A fitted model's guesses for real and hypothetical materials.

Calculations on FrYCdSe3 (francium yttrium cadmium selenide) (Cmcm) (absolute temperature 300 K) with ML-r2SCAN+rVV10 yield a frequency below which heat is carried (90%) of 113 cm-1.